All results below come from a machine-learned surrogate that estimates what the named method would give; none is a calculation or measurement. Some random noise has been added.

The surrogate HSE06 value of the pair binding strength (energy by which the neutral pair lies below its separate neutral constituents) for substitutional Cr on the Si site paired with the Be-on-Si substitution at nearest-neighbour distance in SiGe is about 0.5 eV.
The predicted full dissociation energy (cost of separating the cluster into a vacancy and individual dopants, all neutral) for a complex of one vacancy and one B and two Bi on adjoining lattice sites in Ge, using surrogate HSE06, is about 3.6 eV.
With exchange and correlation described by surrogate r2SCAN, the relaxed work of separation (cost per unit area of detaching the film, with the impurity on the more favourable face) for the Ru(0001)/rock salt-type SrO(110) interface after the addition of 1.8 C atoms per square nanometre (remark: not checked against measurements) is 1.1 J/m².
Method: surrogate HSE06; property: neutral complex binding energy; structure: Fe at a site normally held by Zr and one Zr atom in an interstitial position on neighbouring sites in monoclinic ZrO2; value: 8.19 eV.
This section concerns F substituting for Se and interstitial F in adjacent positions in the bulk 2H-WSe2 lattice, whose pair stabilization energy (energy saved by combining two neutral defects into a neutral complex) in surrogate HSE06 is about 1.9 eV.
Turning to the 1NN complex of a single As atom replacing S with Re on the Mo sublattice in MoS2 (P63/mmc), the surrogate HSE06 pair dissociation energy (energy needed to split the neutral pair into isolated neutral defects) amounts to about 0.2 eV.
